Rough figures, taken from calculations and perturbed at random.

The predicted valence-band offset (Si0.09375Ge0.90625 minus GaAs0.75P0.125Sb0.125) for the Ge0.90625Si0.09375–GaAs0.75P0.125Sb0.125 heterointerface, coherently strained to (110)-oriented Ge, using approximate HSE06 + spin-orbit coupling, is about 0.63 eV.
The approximate DFT (r2SCAN) value of the pair binding energy (Al_Zr^{-} + V_O^{+} -> (Al_Zr–V_O)^{0}, positive = bound) for a vacancy–aluminum defect pair (V_O–Al_Zr) in monoclinic ZrO2 is 0.6 eV.
Q: What is the approximate hybrid DFT (HSE06) Em (3D) for As migration by the interstitial mechanism in YF3 (Pnma, orthorhombic, charge -1)? A: 0.89 eV.
At the approximate dielectric-dependent hybrid + spin-orbit coupling level, the valence-band offset (PbHf0.25Ti0.75O3 minus KTaO3) for PbHf0.25Ti0.75O3/KTaO3 on PbHf0.25Ti0.75O3(001) is 0.99 eV.
The short answer is that the approximate hybrid DFT (HSE06) (-/2-) charge transition level above the VBM for Cd on In's site next to Cd on In's site in zinc-blende InP (F-43m) is about -0.14 eV.
The approximate hybrid DFT (HSE06) prediction for the pair binding energy (neutral defects, positive = bound) of a hydrogen–niobium defect pair (H_i–Nb_Zr) in monoclinic ZrO2 (P2_1/c, No. 14) is 1.31 eV.
Property: pair binding energy (O_N^{+} + Sc_Ga^{0} -> (O_N–Sc_Ga)^{+}, positive = bound); system: a scandium–oxygen defect pair (Sc_Ga–O_N) in GaN; approximate DFT (r2SCAN) value: about 0.0 eV.
Result for a calcium–carbon defect pair (Ca_Al–C_O) in alpha-Al2O3, approximate DFT (r2SCAN) level, metastable (0/-) charge transition level above the VBM: about 2.9 eV.
In this work, the energy to transfer the dopant from the AlAs interior to the interface for AlAs on GaAs(001) with Cu incorporated interstitially at the interface (0.78×10¹⁴ cm⁻²) at the approximate DFT (r2SCAN) level is about -0.1 eV.
For Sn migration by the vacancy mechanism in La2O3 (P-3m1, hexagonal, on La's site, paired with a vacancy of La, charge -2), the three-dimensional diffusion barrier (upper limit) at the approximate DFT (r2SCAN) level of theory is 2.02 eV.
Here the electron Schottky barrier shift ΔφBn for the Sb-doped a-Ni0.50Si0.50/Si contact (sample 4, dopant on Si site 3 in plane 3, with 4 Si neighbors) is given by approximate r2SCAN (VASP, relaxed) as -0.56 eV.
Evaluating the electron barrier height for a film of TaB2(0001) on Nd2O2Se(0001) (remark: this method failed a lab check: a barrier's change between two metals on one substrate; 4f levels left out) with approximate r2SCAN+rVV10 with HSE06 band edges gives about 1.2 eV.
[approximate r2SCAN+rVV10 with HSE06 band edges] The valence-band offset (YCuO2 minus SiO2) for the YCuO2(10-10)/SiO2(110) (I-42d) heterointerface is about 3.0 eV.
In the case of the Ge–Ge0.125Si0.875 heterointerface, coherently strained to (001)-oriented Si0.25Ge0.75, the valence-band offset (Ge minus Si0.875Ge0.125) from approximate HSE06 + spin-orbit coupling is about 0.6 eV.
Applied to a silicon–carbon defect pair (Si_Zr–C_O) in monoclinic ZrO2 (P2_1/c, No. 14), approximate hybrid DFT (HSE06) gives the (4+/3+) charge transition level above the VBM as 2.78 eV.
The table lists the approximate r2SCAN+rVV10 with HSE06 band edges valence-band offset (HfSe2 minus BiOCl) for a BiOCl/HfSe2 heterobilayer (remark: this method failed a lab check: barrier for holes) as about 2.58 eV.
Note on a zinc–magnesium defect pair (Zn_Ga–Mg_Zn) in ZnGaInO4 (P2/m, No. 10, ordered alloy): pair binding energy (neutral defects, positive = bound) with approximate hybrid DFT (HSE06) is 0.7 eV.
